Calculated results with some random noise added

| Crystal | Space group | System | Theory | Remark | Result |
|---|---|---|---|---|---|
| monoclinic HfO2 | P21/c | complex of calcium replacing a hafnium atom and a fluorine interstitial | approximate HSE06 | Ca_Hf–F_i(-1) can rearrange into a lower defect; the host may rearrange around Ca_Hf–F_i(-1); Ca_Hf–F_i can rearrange into a lower defect | ε(-1/-3) referenced to the valence band edge 2.63 eV |
| corundum (Al2O3) | - | nearest-neighbour configuration of a single La atom replacing Al and Si occupying one Al site | approximate HSE06 | - | transition level above valence band (+1/-1) 6.96 eV |